crystal & space group & method & ħω_p [eV] \\
\hline
tetragonal LaScFe2 & #123 & ML-DFT-r2SCAN & 4.09 \\
orthorhombic La2Ti2GaAu & #62 & ML-DFT-r2SCAN & 1.51 \\
orthorhombic HfWSr & #74 & ML-DFT-r2SCAN & 3.39 \\
YMnRh2C & P4/mmm & ML-DFT-r2SCAN & 3.14 \\